Machine-learning estimates, not calculations

Formula & Theory & Remark & Work of separation W$_{sep}$ [J/m²] \\
\hline
Pm-3m Pd3Sn(111) on I-42d SiO2(101) & surrogate r2SCAN+rVV10 & this method failed a lab check: work of separation & 1.82 \\
PtCoO$_{2}$(0001) deposited on V$_{6}$C$_{5}$(0001) & surrogate r2SCAN+rVV10 & - & 6.8 \\
Ir$_{4}$Si$_{5}$(001) deposited on TaN(10$\bar{1}$0) [P$\bar{6}$2m] & surrogate r2SCAN+rVV10 & - & 3.72 \\
MnSb(10$\bar{1}$0) deposited on Mo$_{3}$Ge(100) & surrogate r2SCAN+rVV10 & - & 2.89 \\
Cu(111) deposited on OsP$_{2}$(010) & surrogate r2SCAN+rVV10 & this method failed a lab check: work of separation & 2.7 \\
ErMg(111) deposited on MnIr(101) & surrogate r2SCAN+rVV10 & - & 3.28 \\
KSnAs(10$\bar{1}$0) deposited on Na$_{3}$P(0001) & surrogate r2SCAN+rVV10 & - & 0.62 \\
I4/mmm MoSi2(101) on Fddd Sc2Te3(001) & surrogate r2SCAN+rVV10 & this method failed a lab check: work of separation & 1.04 \\
PbS(111) deposited on Rb$_{2}$O(111) & surrogate r2SCAN+rVV10 & - & 0.95 \\
FeRh(100) deposited on CaO(100) & surrogate r2SCAN+rVV10 & this method failed a lab check: work of separation & 1.93 \\
Ti$_{2}$O(01$\bar{1}$1) deposited on TaSb$_{2}$(20$\bar{1}$) & surrogate r2SCAN+rVV10 & - & 2.39 \\
Ba$_{2}$Bi$_{2}$O$_{5}$(10$\bar{1}$) deposited on GaSb(111)B & surrogate r2SCAN+rVV10 & - & 0.91 \\
In(001) deposited on Mo(100) & surrogate r2SCAN+rVV10 & - & 3.53 \\
LaOCl(001) deposited on CaHI(001) & surrogate r2SCAN+rVV10 & - & 0.35 \\
PdCoO$_{2}$(01$\bar{1}$5) deposited on AlF$_{3}$(10$\bar{1}$4) & surrogate r2SCAN+rVV10 & this method failed a lab check: work of separation & 0.84 \\
SnF$_{4}$(001) deposited on Ba$_{2}$PCl(10$\bar{1}$4) & surrogate r2SCAN+rVV10 & - & 0.63 \\
Ta$_{2}$C(01$\bar{1}$1) deposited on Cu$_{2}$CdSiTe$_{4}$(110) & surrogate r2SCAN+rVV10 & this method failed a lab check: work of separation & 1.8 \\
Li$_{3}$Sb(111) deposited on Ba$_{2}$PCl(0001) & surrogate r2SCAN+rVV10 & - & 0.42 \\
tetragonal MoO$_{2}$(101) deposited on Mo(110) & surrogate r2SCAN+rVV10 & - & 3.42 \\
Immm V3B4(001) on Fd-3m LiZn(110) & surrogate r2SCAN+rVV10 & - & 2.78 \\
SrRuO$_{3}$(010) deposited on K$_{2}$O(111) & surrogate r2SCAN+rVV10 & this method failed a lab check: work of separation & 1.61 \\
Mo$_{3}$Te$_{4}$(01$\bar{1}$2) deposited on Nb$_{3}$Al$_{2}$C(110) & surrogate r2SCAN+rVV10 & - & 1.83 \\
I4/mcm Nb5Si3(101) on P-62m TaN(10-10) & surrogate r2SCAN+rVV10 & - & 4.76 \\
V$_{3}$Sb(110) deposited on Au(110) & surrogate r2SCAN+rVV10 & - & 4.49 \\
C2/m TaSb2(001) on P63/mmc GaSe(0001) & surrogate r2SCAN+rVV10 & this method failed a lab check: work of separation & 0.74 \\
Fm-3m Yb(111) on I4/mmm TiH2(101) & surrogate r2SCAN+rVV10 & - & 1.57 \\
RbHoSe$_{2}$(11$\bar{2}$0) deposited on SrSi$_{6}$N$_{8}$(010) & surrogate r2SCAN+rVV10 & - & 0.98 \\
Fm-3m Ni(111) on P4/nmm PbBrF(001) & surrogate r2SCAN+rVV10 & this method failed a lab check: work of separation & 0.64 \\
Ni$_{3}$Se$_{2}$(10$\bar{1}$1) deposited on OsAl$_{2}$(001) & surrogate r2SCAN+rVV10 & this method failed a lab check: work of separation & 1.92 \\
GaAs(100) deposited on SiS$_{2}$(010) & surrogate r2SCAN+rVV10 & - & 0.32 \\
NbIr$_{3}$(111) deposited on Ta$_{5}$Si$_{3}$(101) & surrogate r2SCAN+rVV10 & - & 5.13 \\
NdTe(100) deposited on ZnO(10$\bar{1}$0) & surrogate r2SCAN+rVV10 & this method failed a lab check: work of separation & 1.3 \\